Machine-learned estimates follow: all values approximate what the named method would give, and none is a calculation or measurement. Some random noise has been added.

The ML-predicted HSE06 binding energy for C on the O sublattice immediately neighbouring an empty O lattice site in SnO2 (P42/mnm) (remark: all defects neutral) is 1.6 eV.
Property: complex binding energy (sum of the two neutral formation energies minus that of the neutral pair); system: ZnTe with the S-on-Te substitution sitting right next to vanadium on the Zn sublattice; ML-predicted HSE06 value: 0.8 eV.
If ML-predicted HSE06 is used for bulk hexagonal BN with one Na atom in an interstitial position sitting right next to Br on the N sublattice (remark: all defects neutral), the resulting defect-defect binding energy is 0.9 eV.
The defect binding energy (pair and separate parts all uncharged, positive means bound) for Y on the Zr sublattice adjacent to the Sn_Zr substitutional defect in ZrO2 (P21/c), according to ML-predicted HSE06, is about 0.5 eV.
According to ML-predicted HSE06, the defect-defect binding energy for the Ti interstitial as a nearest neighbour of Cl on the N sublattice in wurtzite GaN (remark: all defects neutral) equals about -0.47 eV.
The ML-predicted HSE06 binding energy (separated minus paired, all defects neutral) for zinc-blende GaAs with a single Cu interstitial sitting right next to Na substituting for Ga is about 2.32 eV.
Checked the ML-predicted HSE06 neutral-state binding energy for Cl at an interstitial site adjacent to interstitial vanadium in La2O3 and got 3.65 eV.
This section concerns the vanadium interstitial directly beside Cu at an interstitial site in SiC (P63mc), whose pair dissociation energy (energy needed to split the neutral pair into isolated neutral defects) in ML-predicted HSE06 is 0.9 eV.
Next is the Zr interstitial with Bi on the Zn sublattice as its nearest neighbour in zinc-blende ZnTe (remark: all defects neutral), where ML-predicted HSE06 puts the binding energy at 1.2 eV.
The ML-predicted HSE06 number for the binding energy (cost of moving the two defects far apart, all species neutral) of monolayer MoTe2 containing Li at a site normally held by Te and O on the Mo sublattice as nearest neighbours is 2.0 eV.
Using ML-predicted HSE06, we find that the binding energy (drop in energy from two distant neutral defects to one neutral pair) for rutile SnO2 with the Al_Sn substitutional defect sitting right next to Au at a site normally held by Sn is 0.90 eV.
The pair binding energy (neutral charge states, negative if unbound) obtained with ML-predicted HSE06 for the Si-on-Ca substitution and substitutional O on the F site side by side in fluorite CaF2 is 7.7 eV.
The short answer is that the ML-predicted HSE06 binding energy (cost of moving the two defects far apart, all species neutral) for rutile SnO2 with a single H atom replacing O sitting right next to Sb on the O sublattice is about 0.18 eV.
With the ML-predicted HSE06 functional, the defect-defect binding energy for one Sr atom in place of a host Si atom as a nearest neighbour of a single Pd interstitial in SiC (F-43m) (remark: all defects neutral) works out to 2.56 eV.
The short answer is that the ML-predicted HSE06 binding energy (cost of moving the two defects far apart, all species neutral) for a single Cd atom replacing La with one Pt atom in place of a host La atom as its nearest neighbour in rhombohedral LaAlO3 is about 0.2 eV.
With ML-predicted HSE06, the complex binding energy (sum of the two neutral formation energies minus that of the neutral pair) for the Cu_i defect trapped at the Si vacancy in SiC (P63mc) is about 7.3 eV.
